Machine-learning estimates, not calculations

## LaCuO3(11-20) grown on BP(110)
ML-r2SCAN+rVV10 results
remark: this method failed a lab check: work of separation
W_sep: 2.97 J/m²

## TiN(001) on HfN(110) (rock salt structure)
ML-r2SCAN+rVV10 results
remark: this method has passed no lab check, and failed one on pairs that react
W_sep: 2.44 J/m²

## Hf3Al3C5(0001) grown on YPO4(110)
ML-r2SCAN+rVV10 results
remark: this method failed a lab check: work of separation
W_sep: 1.74 J/m²

## Hf2Ge(211) grown on ThNi2(0001)
ML-r2SCAN+rVV10 results
W_sep: 4.27 J/m²

## Sr2TiO4(001) grown on Ag2ZnSnS4(001)
ML-r2SCAN+rVV10 results
W_sep: 0.83 J/m²

## TaP(101) grown on Rb2Se(110)
ML-r2SCAN+rVV10 results
remark: this method failed a lab check: work of separation
W_sep: 0.74 J/m²

## Mg(10-11) grown on Sb2Te(0001)
ML-r2SCAN+rVV10 results
W_sep: 0.73 J/m²

## CaWO4(101) grown on Se(10-10)
ML-r2SCAN+rVV10 results
W_sep: 0.36 J/m²

## PdSi(011) grown on YTaO4(001)
ML-r2SCAN+rVV10 results
remark: this method failed a lab check: work of separation
W_sep: 1.22 J/m²

## TaO2(101) grown on TaN(10-10) [P-62m]
ML-r2SCAN+rVV10 results
W_sep: 3.96 J/m²

## YGe3(001) grown on In(101)
ML-r2SCAN+rVV10 results
W_sep: 1.22 J/m²

## Au(100) grown on SrMg(100)
ML-r2SCAN+rVV10 results
W_sep: 3.11 J/m²